Formula & Space group & Theory & Remark & Result \\
\hline
TiAuP & P3m1 & ML-r2SCAN+rVV10 & - & B$_0$ 133 GPa \\
ML GeSe on a ZrTe$_2$ electrode & - & ML-r2SCAN+rVV10 with HSE06 band edges & this method failed a lab check & n-type barrier height 1.64 eV \\
AgScO$_2$(01-12) [R-3m]/LiBr(100) [Fm-3m] & - & ML-r2SCAN+rVV10 with HSE06 band edges & - & barrier height for holes going from AgScO$_2$ to LiBr 0.56 eV \\
melt-quenched amorphous SnO$_x$N$_y$ (N/(N+O) = 0.42) & - & ML-r2SCAN+rVV10 & a learned potential made the glass & Young's modulus of elasticity 108 GPa \\
Bi$_2$B$_3$Br$_3$ & I4/mcm, No. 140 & ML-DFT-r2SCAN & - & high-frequency dielectric constant ε$_∞$ (r2SCAN) 5.42 \\
Cu$_4$Ga & I4/m, No. 87 & ML-DFT-r2SCAN & - & room-temperature resistivity 4.09 uOhm cm \\
SmHfZr$_4$GeNbO$_{16}$ & P1, No. 1 & ML-DFT-r2SCAN & - & shear modulus μ 66 GPa \\
melt-quenched amorphous Hf$_{0.69}$Si$_{0.16}$Al$_{0.11}$Ta$_{0.04}$O$_{1.965}$ & - & ML-r2SCAN with HSE06's shift & a learned potential made the glass; this method failed a lab check & predicted optical band gap E$_g$ from the Tauc plot 5.45 eV \\
amorphous Al79La13Si8 oxide & - & ML-r2SCAN with HSE06's shift & a learned potential made the glass; this method failed a lab check & predicted optical band gap E$_g$ from the Tauc plot 6.37 eV \\
melt-quenched amorphous S$_{13}$Sb$_{53}$Te$_{34}$ & - & ML-r2SCAN+rVV10 & a learned potential made the glass & formation energy 0.00 eV atom⁻¹ \\
K2SO4 & Pnma & ML-DFT-r2SCAN & - & static dielectric constant κ 6.6 \\
AgLaSe$_2$ & P3m1, No. 156 & ML-DFT-r2SCAN & - & m$_e$* 1.02 m₀ \\